Crystal; Symmetry; Case; Theory; Remark; Transition level ε(0/−) measured from the VBM [eV]
cubic Cd₃ZnSe₄; P4̄3m, No. 215; N_Se defect; ML-HSE06; further charges may be stable; 0.16